Q: What does ML-DFT-PBEsol give for TaP$_2$ (tantalum diphosphide) in P6$_2$22, hexagonal?
A: The bulk modulus is 181 GPa.

Task: estimate the ML-r²SCAN+rVV10 result for bilayer CuI (remark: this method failed a lab check).
Answer: energy per unit area required to separate the layers 0.26 J/m²

Q: What does ML-r²SCAN with HSE06 band edges give for Si$_\text{B}$ in Mg$_3$B$_2$N$_4$ in R3m, rhombohedral (remark: further charges may be stable)?
A: The (0/-1) acceptor level above the valence band is 2.1 eV.

Task: estimate the ML-DFT-r2SCAN result for glassy Co$_{0.48}$Fe$_{0.36}$Hf$_{0.1}$Nb$_{0.06}$ (remark: a learned potential made the glass; the modulus is about 15% above a fully relaxed glass's).
Answer: E-modulus 148 GPa

Task: estimate the ML-DFT-HSE06 result for AgScS$_2$ in Fd$\bar{3}$m, cubic.
Answer: predicted band gap 2.1 eV

Task: estimate the ML-DFT-r2SCAN result for Pt2MgAg in P4/mmm.
Answer: predicted band gap 0.0 eV

Q: What does ML-r²SCAN with HSE06 band edges give for a TiZn$_2$ contact on SiGe(001) (remark: this method failed a lab check)?
A: The Schottky barrier to the conduction band is 0.5 eV.

Q: What does ML-DFT-r2SCAN give for Nb2In3Fe3 in Pmmm?
A: The bulk modulus is 120 GPa.